Machine-learning estimates, not calculations

| formula | space group | system | functional | remark | result |
|---|---|---|---|---|---|
| α-quartz SiO2 | P3221 | C at a site normally held by Si next to one Na atom in place of a host Si atom | surrogate HSE06 | - | binding energy for all-neutral constituents 1.89 eV |
| diamond | - | complex of Re substituting for C and the Ge-on-C substitution at nearest-neighbour separation | ML-HSE06 | shallow levels aren't counted | transition level above valence band (+2/+1) 2.18 eV |
| Hf0.5Zr0.5O2 in hafnia's polar orthorhombic form, with Hf and Zr in alternate (001) planes | - | Si on the Hf sublattice with P substituting for Hf as its nearest neighbour | ML-predicted HSE06 | - | binding energy of the complex formed via P_Hf(+1) + Si_Hf(+1) + h⁺ → P_Hf–Si_Hf(+3) 0.89 eV |
| ZrO2 | P42/nmc | gold migration by the interstitial mechanism, tetragonal, charge +2 | ML-predicted r2SCAN | - | migration barrier 1.86 eV |
| monoclinic HfO2 | - | nearest-neighbor pair of a P_O substitution and indium replacing a hafnium atom | estimated HSE06 | - | pair binding energy (In_Hf(-1) + P_O(+5) → In_Hf–P_O(+4)) 1.91 eV |
| 2H-MoS2 | P63/mmc | Re_Mo-Re_Mo complex | ML-HSE06 | - | binding energy associated with Re_Mo(0) + Re_Mo(+1) → Re_Mo–Re_Mo(+1) 0.03 eV |
| cubic InP | F-43m | Fe_In-Si_In pair | ML-HSE06 | shallow levels aren't counted | transition level above valence band (+1/0) 0.42 eV |
| diamond cubic Si | Fd-3m | one Co atom in an interstitial position directly beside H at an interstitial site | estimated HSE06 | - | neutral complex dissociation energy 1.71 eV |
| Al | - | Be_Al–V_Al complex, fcc | ML-estimated r2SCAN | - | migration barrier 0.93 eV |
| corundum (Al2O3) | - | C on the O site paired with an extra, interstitial Li atom | ML-HSE06 | - | binding energy (positive if they attract) (C_O(+6) + Li_i(+1) → C_O–Li_i(+7)) -1.95 eV |
| SiGe | - | Co interstitial carrying total charge 0, ordered zinc-blende | ML-r2SCAN | - | migration energy 0.39 eV |
| C-type Y2O3 | - | nearest-neighbor pair of an O atom at an interstitial site and Sr in place of one Y atom | estimated HSE06 | shallow levels aren't counted | thermodynamic charge transition level (0/-1) from the valence band 1.18 eV |
| rock-salt MgO | - | N at an O site beside Li at a Mg site | ML-estimated HSE06 | - | fixed-charge binding energy (q = +4) 2.52 eV |
| tetragonal SrTiO3 | - | interstitially diffusing N [-3] | surrogate HSE06 | - | migration barrier 1.62 eV |
| BN | F-43m | substitutional Y on the B site with the Ni-on-B substitution as its nearest neighbour | surrogate HSE06 | shallow levels aren't counted | ε(-2/-3) − E_V 5.49 eV |
| GaSb | F-43m | Br atom at an interstitial site in the +1 charge state, zinc-blende | ML-estimated r2SCAN | - | rate-limiting migration barrier 1.09 eV |